ML-r²SCAN with HSE06 band edges gives YAu on top of InAs(110) (remark: this method failed a lab check) an electron barrier height of -0.6 eV. ML-r²SCAN with HSE06 band edges gives TaPd2 on Si(001), with segregated Sc (remark: this method failed a lab check) an electron barrier height of 0.5 eV. ML-r²SCAN with HSE06 band edges predicts that PtPb4 on top of SiGe(110) (remark: this method failed a lab check) has an electron barrier height of 0.8 eV. ML-r²SCAN with HSE06 band edges predicts that ScPd on top of Si(001), with segregated In (remark: this method failed a lab check) has an electron barrier height of 0.3 eV. ML-r²SCAN with HSE06 band edges predicts that ZrBi on top of BAs(001) (remark: this method failed a lab check) has an electron barrier height of 1.1 eV. ML-r²SCAN with HSE06 band edges gives NiGe on top of H-terminated diamond(110) (remark: this method failed a lab check) an electron barrier height of 4.9 eV. ML-r²SCAN with HSE06 band edges gives VIr3 on top of AlGaSb2(110) (remark: this method failed a lab check) an electron barrier height of 0.5 eV. ML-r²SCAN with HSE06 band edges gives MgIn on AlN(000-1) (remark: this method failed a lab check) an electron barrier height of 1.8 eV. ML-r²SCAN with HSE06 band edges gives VCoSi on top of InGaP2(001) (remark: this method failed a lab check) an electron barrier height of 0.8 eV. ML-r²SCAN with HSE06 band edges predicts that ZrNi2Ga on top of Ge(110) (remark: this method failed a lab check) has an electron barrier height of 0.5 eV. ML-r²SCAN with HSE06 band edges predicts that Rh2Sb on top of AlGaN2(000-1) (remark: this method failed a lab check) has an electron barrier height of 2.7 eV. ML-r²SCAN with HSE06 band edges gives ErPt2 on top of ZnO(0001) (remark: this method failed a lab check; 4f levels left out) an electron barrier height of -0.5 eV. ML-r²SCAN with HSE06 band edges predicts that Y3Au2 on top of GaN(0001) (remark: this method failed a lab check) has an electron barrier height of 0.9 eV. ML-r²SCAN with HSE06 band edges predicts that WIr on top of H-terminated diamond(111) (remark: this method failed a lab check) has an electron barrier height of 4.7 eV. ML-r²SCAN with HSE06 band edges predicts that ZrB12 on GaSb(001) (remark: this method failed a lab check) has an electron barrier height of 0.3 eV. ML-r²SCAN with HSE06 band edges gives TaRu on top of InP(110) (remark: this method failed a lab check) an electron barrier height of 0.3 eV.